Machine-learning estimates, not calculations

Q: What does ML-r2SCAN give for the interstitial Pt atom carrying total charge +1 in zinc-blende CdTe?
A: The hopping barrier for long-range diffusion is 0.44 eV.

Task: estimate the ML-estimated r2SCAN result for vacancy-assisted Ta on Si sites (with V_Si) carrying total charge +3 in SiC (4H).
Answer: migration barrier 5.27 eV